Surrogate-model predictions

According to ML-estimated r2SCAN+rVV10, trinickel phosphide (110) [I-4]/Ta2Ni(110) [I4/mcm] has an interfacial work of separation of 4.6 J/m2.

At the ML-estimated r2SCAN+rVV10 level, trinickel silicide (111) [Pm-3m]/ThRh3(100) [Pm-3m] shows an interfacial work of separation of 4.3 J/m2.

According to ML-estimated r2SCAN+rVV10, P63/mmc V2GaC(0001) on Pnma Ca2Si(011) (remark: this method failed a lab check: work of separation) has an interfacial work of separation of 2.4 J/m2.

At the ML-estimated r2SCAN+rVV10 level, beryllium selenide (111)A [F-43m]/yttrium tantalate (001) [P2/c] shows an interfacial work of separation of 1.1 J/m2.